A fitted model's guesses

ML-r2SCAN meta-GGA gives ordered Sr4Si0.25Ge0.75O6 [R-3c, No. 167] an electron effective mass m* of 0.45 m_e.

ML-r2SCAN+rVV10 predicts that C32H20Cu2N2O8 [C2/m, No. 12] has an electron effective mass m* of 8.5 m_e.

ML-r2SCAN+rVV10 predicts that TlBi3O4Cl2 [Amm2] has an electron effective mass m* of 0.43 m_e.

ML-r2SCAN+U predicts that Y2InVO8 [F222, No. 22] has an electron effective mass m* of 2.8 m_e.